The following values are all machine-learning estimates of the named functional's results, rather than calculations or measurements. Some random noise has been added.

For a vacancy on the O sublattice and the Cl interstitial in adjacent positions in the SnO2 (P42/mnm) lattice, ML-HSE06 gives the pair dissociation energy (energy needed to split the neutral pair into isolated neutral defects) as about 6.07 eV.
Turning to a layer of Pt(111) on a substrate of corundum-type Al2O3(11-20) with a sheet density of 5.6e14 Cr atoms per cm² sandwiched between them (remark: not checked against measurements), the ML-r2SCAN interfacial work of separation amounts to about 0.8 J/m2.
With exchange and correlation described by ML-r2SCAN, the energy of segregation (dopant at the optimal interface site minus dopant in the semiconductor) for interstitial Co at the buried interface of Y5Si3-covered Ge(001) (remark: an idealized interface) is about -2.3 eV.
ML-r2SCAN | a layer of Ni(111) on a substrate of rutile-type SnO2(100) with O at a coverage of 0.29 ML sandwiched between them (remark: not checked against measurements) | relaxed separation energy per unit area | 0.9 J/m²
The ML-r2SCAN prediction for the segregation energy (negative when the best interface site is more stable than a site inside the semiconductor) of an extra Hf atom between lattice sites sitting between the Mo3Ge (A15) film and the Ge(110) surface (remark: an idealized interface) is -3.1 eV.
The ML-r2SCAN interfacial dopant segregation energy for O at an interstitial site at the boundary between Si(111) and a film of V3Pd (remark: an idealized interface) is -0.5 eV.
The relaxed work of separation (cost per unit area of detaching the film, with the impurity on the more favourable face) obtained with ML-r2SCAN+rVV10 for MnP-type NiSi(210) covered first with an amount of O equivalent to 1.25 ML and then with Bi(0001) (remark: this method has passed no lab check, and failed one on pairs that react) is about 0.61 J/m².
ML-HSE06 | S at a site normally held by O directly beside one Pd atom in an interstitial position in Ga2O3 (C2/m) | binding energy (neutral pair relative to its separate neutral parts, positive if bound) | about -0.2 eV
The table lists the ML-r2SCAN+rVV10 relaxed work of adhesion for Pt3Sn(111) on InTaO4(010) (wolframite structure) with 2.7e14 Zr atoms per square centimetre where the two meet (remark: this method failed a lab check: a work of adhesion's change between two substrates) as 1.9 J/m².
According to ML-r2SCAN, the relaxed separation work for Bi(0001) bonded to wurtzite-type AlN(10-10) with an amount of C equivalent to 2/3 ML in between (remark: not checked against measurements) equals 0.65 J/m2.
The entry for the dopant-decorated vacancy In4V in silicon after capturing interstitial Zr (remark: all defects neutral) records the ML-HSE06 stepwise interstitial binding energy as 1.0 eV.
Checked the ML-HSE06 binding energy (energy released when two neutral defects form a neutral pair) for substitutional Zr on the Si site directly beside substitutional Mn on the Si site in SiGe (F-43m) and got 0.3 eV.
Based on ML-r2SCAN+rVV10, the film-substrate work of separation (including relaxation, with the impurity remaining on the surface where it is more stable) for the Na(110)/Ru-ended caesium chloride-type RuSi(111) stack with B impurities at 2.7e14 cm⁻² between the layers (remark: this method has passed no lab check, and failed one on pairs that react) is estimated at 1.65 J/m².
In the case of As at a site normally held by Si placed at the amorphous Ti0.8B0.2O1.63N0.18-on-SiGe(001) interface (remark: an idealized interface; a learned potential made the glass), the best-site segregation energy from ML-r2SCAN is -0.4 eV.
ML-HSE06 predicts the association energy (energy released on pairing, with all species neutral) for the product of an interstitial W atom falling into a vacant lattice site in Si to be 3.0 eV.
